Estimates for ideal, clean interfaces

monoclinic BaBiO₃(010)/cubic CaO(100) interface by surrogate r²SCAN+rVV10 -> work of separation 0.91 J/m²
tetragonal TiAl(110)/orthorhombic CaSnO₃(001) interface by surrogate r²SCAN+rVV10 (remark: this method failed a lab check: work of separation) -> work of separation 3.09 J/m²
orthorhombic BaPd(010)/tetragonal BaO₂(110) interface by surrogate r²SCAN+rVV10 (remark: this method failed a lab check: work of separation) -> work of separation 0.49 J/m²
cubic PmPo(100)/cubic Mo(110) interface by surrogate r²SCAN+rVV10 -> work of separation 2.27 J/m²
cubic ZrRh₃(100)/cubic Al(111) interface by surrogate r²SCAN+rVV10 -> work of separation 5.36 J/m²
cubic TiRu(110)/cubic Ni(110) interface by surrogate r²SCAN+rVV10 -> work of separation 5.07 J/m²
cubic BaS(100)/tetragonal Cu₂CdGeTe₄(001) interface by surrogate r²SCAN+rVV10 -> work of separation 0.67 J/m²
cubic AlSb(111)B/hexagonal Si₃N₄(101̄0) interface by surrogate r²SCAN+rVV10 -> work of separation 2.05 J/m²
hexagonal SrCuAs(101̄0)/tetragonal ZnAl₂Te₄(100) interface by surrogate r²SCAN+rVV10 -> work of separation 0.6 J/m²
hexagonal Er(101̄0)/tetragonal BaTiO₃(100) interface by surrogate r²SCAN+rVV10 (remark: this method failed a lab check: work of separation) -> work of separation 3.07 J/m²
cubic Ag(110)/cubic Cr(111) interface by surrogate r²SCAN+rVV10 -> work of separation 2.65 J/m²
P4/mcc TaTe4(100) on P-62m Pd2Ge(10-10) by surrogate r²SCAN+rVV10 -> work of separation 1.36 J/m²
monoclinic Te₂O₅(001)/cubic CsAu(110) interface by surrogate r²SCAN+rVV10 -> work of separation 0.52 J/m²
hexagonal NbAu₂(101̄0)/cubic ZrO₂(111) interface by surrogate r²SCAN+rVV10 (remark: this method failed a lab check: work of separation) -> work of separation 2.16 J/m²
cubic Cu(100)/orthorhombic TaIrTe₄(001) interface by surrogate r²SCAN+rVV10 -> work of separation 1.11 J/m²
orthorhombic CaAg(010)/monoclinic AlNbO₄(110) interface by surrogate r²SCAN+rVV10 (remark: this method failed a lab check: work of separation) -> work of separation 1.36 J/m²